A fitted model's guesses for materials that may not exist

When MgFeF6 in Pmm2 is calculated with ML-r2SCAN+U, the linear pressure coefficient of E<sub>g</sub> is 2 meV/GPa.

When Cmc21 K2S3(100) on Pnma SnSe(100) is calculated with ML-r2SCAN+rVV10, the interface dipole barrier is -0.07 eV.

When Zr5Fe3Si3Ni3Ag3 in P63mc is calculated with ML-DFT-r2SCAN, the ε<sub>2</sub> at 1.25 eV excluding the intraband (Drude) term is 32.5.

We ran ML-DFT-r2SCAN on Y3Mg2Sc3P2 in I4/mmm and found that its resistivity–mean free path product along the best axis is 24.2 ×10⁻¹⁶ Ω m².